Surrogate-model predictions

formula, functional, remark, result
Pm-3m AuZn(111) on P63/mmc K3Bi(0001), ML-predicted r2SCAN+rVV10, this method failed a lab check: work of separation, work of separation per unit area 1.1 J m⁻²
YSb (100) (Fm-3m)/HfN (100) (Fm-3m) interface, ML-predicted r2SCAN+rVV10, -, work of separation per unit area 1.3 J m⁻²
MgSe2 (110) (Pa-3)/BeSe (110) (F-43m) interface, ML-predicted r2SCAN+rVV10, -, work of separation per unit area 0.5 J m⁻²
PdSe2 (001) (Pbca)/TiNiSn (100) (F-43m) interface, ML-predicted r2SCAN+rVV10, -, work of separation per unit area 1.9 J m⁻²
Pm-3n Nb3Au(100) on I-42d CaGeN2(110), ML-predicted r2SCAN+rVV10, this method failed a lab check: work of separation, work of separation per unit area 3.1 J m⁻²
SrZn2As2 (10-11) (P-3m1)/RbSmSe2 (10-11) (R-3m) interface, ML-predicted r2SCAN+rVV10, -, work of separation per unit area 0.6 J m⁻²
R3m NiS(11-20) on Pnma Cs2S(001), ML-predicted r2SCAN+rVV10, this method failed a lab check: work of separation, work of separation per unit area 0.6 J m⁻²
Na (110) (Im-3m)/PaN (111) (Fm-3m) interface, ML-predicted r2SCAN+rVV10, -, work of separation per unit area 1.2 J m⁻²
CoAl (110)/V-ended V3Si (111) interface, ML-predicted r2SCAN+rVV10, "this method has passed no lab check, and failed one on pairs that react", interface separation energy 4 J m⁻²
Ni(001) on SnO2(100) (rutile structure), ML-predicted r2SCAN+rVV10, this method failed a lab check: a work of adhesion's change between two substrates, interface separation energy 2.2 J m⁻²
Cu(111) on B-ended YB2(0001) (aluminium diboride structure), ML-predicted r2SCAN+rVV10, "this method has passed no lab check, and failed one on pairs that react", interface separation energy 4.5 J m⁻²
TmIn3 (110) (Pm-3m)/Ba2ZnAs2 (010) (Ibam) interface, ML-predicted r2SCAN+rVV10, this method failed a lab check: work of separation, work of separation per unit area 0.9 J m⁻²
Cr3Si (100) (Pm-3n)/SrAg5 (10-10) (P6/mmm) interface, ML-predicted r2SCAN+rVV10, -, work of separation per unit area 2.2 J m⁻²